Estimated by a model fitted to DFT

surrogate r2SCAN+rVV10 gives a hexagonal TiSe(10-10)/trigonal Co2AlSi2(0001) stack a work of separation of 1.23 J/m².
surrogate r2SCAN+rVV10 predicts that a cubic Co2MnSi(111)/hexagonal VB2(10-11) stack has a work of separation of 3.96 J/m².
surrogate r2SCAN+rVV10 predicts that a fcc Pt(100)/orthorhombic Ba2PdF6(100) stack (remark: this method failed a lab check: work of separation) has a work of separation of 0.8 J/m².
surrogate r2SCAN+rVV10 predicts that a tetragonal Ir3Si(101)/cubic Cu3Au(111) stack has a work of separation of 3.84 J/m².